Estimates for ideal, clean interfaces

ML-predicted r2SCAN+rVV10 gives La(110) (Fm-3m) deposited on CdCN2(11-20) (R-3m) (remark: this method failed a lab check: work of separation) an interfacial work of separation of 1.74 J m-2. ML-predicted r2SCAN+rVV10 predicts that Ti3Al(0001) (P6_3/mmc) deposited on NiSb(10-10) (P6_3/mmc) has an interfacial work of separation of 2.5 J m-2. ML-predicted r2SCAN+rVV10 predicts that Pt3Sn(111) on top of rhenium diboride-structured ReB2(10−10) (remark: this method has passed no lab check, and failed one on pairs that react) has an interfacial work of separation of 4.04 J m-2. ML-predicted r2SCAN+rVV10 gives HoTl(110) (Pm-3m) deposited on ZnTe(110) (F-43m) (remark: this method failed a lab check: work of separation) an interfacial work of separation of 1.12 J m-2.